These calculated values have been blurred a little, so none is exact.

Approximate r2SCAN with HSE06 band edges puts the electron barrier for a LaSi2 contact on Ga2AsSb(001) (remark: this method failed a lab check: a barrier's change between two contacts on one III–V crystal; this method failed a lab check: a barrier's change between two nitrides or other such compounds on Si or Ge) at about 0.2 eV.
Density functional theory with approximate HSE06 hybrid DFT puts the transition level above valence band (-2/-3) for Sr on Hf's site next to Ti on Hf's site in monoclinic HfO2 (P21/c) at about 4.67 eV.
Using approximate HSE06 + spin-orbit coupling, we find that the electron barrier from the first layer into the second for the Al0.75Ga0.25As0.375P0.4375Sb0.1875–GaP0.375As0.625 heterointerface, strained to GaAs (001) is about 0.11 eV.
For a system consisting of Cd-doped hcp-Co at 400 K, the approximate r2SCAN meta-GGA free energy of segregation to grain boundaries is about -0.51 eV.
The predicted solute-vacancy binding energy (positive if they attract) for vacancy-mediated Ti diffusion on the Ru sublattice in hcp Ru, using approximate r2SCAN meta-GGA, is about 0.13 eV.
The approximate r2SCAN+rVV10 prediction for the work of separation of hexagonal Zr2InN(10-10)/orthorhombic MoP2(010) is 1.2 J/m².
The migration barrier (along [0 0 1]) that approximate HSE06 hybrid DFT assigns to Br hopping between interstitial positions in β-Si3N4 (-1 charge state) is about 0.14 eV.
For a Σ5(310) grain boundary in Mo with its tight atom taken out, the segregation energy per defect at the approximate r2SCAN (VASP, on a learned potential's structure, cutoff ev: 450, mesh ang: 32, semicore: True) level of theory is -3.03 eV.
Turning to a Si atom occupying a Hf lattice site paired with a Sr atom occupying a Hf lattice site in monoclinic HfO2 (remark: the host may rearrange around Si_Hf–Sr_Hf(0)), the approximate PBE0 transition level above valence band (0/-2) amounts to 2.34 eV.
For reference, the approximate HSE06 hybrid DFT binding energy (positive if they attract) (between neutral defects) for a vacancy of Ge next to interstitial O in zinc-blende SiGe (F-43m, an ordered alloy) (remark: v_Ge–O_i can rearrange into a lower defect; v_Ge(0) can rearrange into a lower defect) is 2.0 eV.
Estimated valence offset (film less substrate) for the tetragonal InGaSb2(100) [zincblende (110)]/monoclinic Al2O3(100) heterointerface (approximate r2SCAN+rVV10 with HSE06 band edges): 3.4 eV.
The approximate r2SCAN+rVV10 with HSE06 band edges electron barrier for Fd-3m LaMg2(100) on Pa-3 RuSe2(100) (remark: this method failed a lab check: a barrier's change between two metals on one substrate) is about -0.02 eV.
Approximate HSE06 + spin-orbit coupling | AlAs/In0.125Ga0.875P on GaAs(001) | hole barrier from the first layer into the second | about -0.24 eV
Entry for Zn replacing Ge or Si at the interface between Si0.5Ge0.5 and the Si(111) substrate (1.95×10¹⁴ per cm²) (remark: the alloy is an ordered stand-in): approximate r2SCAN meta-GGA energy relative to the main interface site (in place of Ge, in the first atomic layer of Si0.5Ge0.5) = about 0.12 eV.
Based on approximate HSE06 hybrid DFT, the binding energy (positive if they attract) (between neutral defects) for a Ge atom occupying a Ga lattice site paired with a Mg atom occupying a Ga lattice site in alpha-GaN is estimated at 3.04 eV.
For germanium occupying the silicon site at the interface of GaP grown on (001)-oriented silicon (1.69×10¹⁴ per cm²), the approximate HSE06 hybrid DFT segregation energy (from the interior of Si) is 0.00 eV.
The entry for H hopping between interstitial positions in rhombohedral LaAlO3 (+1 charge state) records the approximate HSE06 hybrid DFT migration barrier (in all three dimensions) as 0.3 eV.
For a F atom occupying an O lattice site paired with a Ge monovacancy in alpha-quartz GeO2 (No. 152) (remark: F_O–v_Ge can rearrange into a lower defect; v_Ge can rearrange into a lower defect), the approximate PBE0 binding energy (positive if they attract) (F_O(+1) + v_Ge(-2) → F_O–v_Ge(-1)) is 3.78 eV.
